Machine-learning estimates, not calculations

## m-ZrO2, Be on Zr's site next to Hf on Zr's site
ML-HSE06 results
remark: shallow levels aren't counted
ε(0/-2) − E_V: 1.41 eV

## monoclinic HfO2, one N atom in an interstitial position paired with Re substituting for Hf at nearest-neighbour distance
ML-HSE06 results
remark: shallow levels aren't counted
transition level above valence band (-1/-2): 3.63 eV

## c-Si, extra, interstitial Cu atom next to an extra, interstitial H atom
surrogate HSE06 results
remark: shallow levels aren't counted
ε(+2/0) − E_V: 0.04 eV

## BN [F-43m], extra, interstitial copper atom paired with an extra, interstitial sodium atom
ML-estimated HSE06 results
remark: shallow levels aren't counted
position of the +2/+1 level above the VBM: 3.81 eV

## θ-Al2O3 [C2/m], nearest-neighbour pair of interstitial Ni and Na occupying one Al site
ML-predicted HSE06 results
remark: shallow levels aren't counted
transition level above valence band (+2/+1): 0.98 eV

## Ge-I, As at a Ge site paired with Se at a Ge site
ML-HSE06 results
remark: shallow levels aren't counted
+2/+1 ionization level above the VBM: 0.24 eV

## 4H-SiC [P63mc], Ti_Si-Ti_Si pair
ML-predicted HSE06 results
remark: shallow levels aren't counted
0/-1 level relative to the VBM: 2.85 eV

## α-quartz SiO2, Zn on Si's site next to interstitial Be
ML-estimated HSE06 results
remark: shallow levels aren't counted
thermodynamic 0/-1 level above the valence band: 6.3 eV

## ZrSiO4 [I41/amd], nearest-neighbour pair of a single Co interstitial and Zn on the Zr sublattice
estimated HSE06 results
remark: shallow levels aren't counted
transition level for -1/-2 relative to the VBM: 6.12 eV

## wurtzite GaN, single P atom replacing Ga and the C_Ga substitutional defect on neighbouring sites
ML-estimated HSE06 results
remark: shallow levels aren't counted
+3/+1 ionization level above the VBM: 2.26 eV

## wurtzite AlN, As_N-Sc_Al pair
estimated HSE06 results
remark: shallow levels aren't counted
transition level above valence band (+4/+3): 0.08 eV

## cubic diamond (C), 1NN complex of one Au atom in place of a host C atom with substitutional Ni on the C site
ML-HSE06 results
remark: shallow levels aren't counted
transition level for +1/0 relative to the VBM: 0.88 eV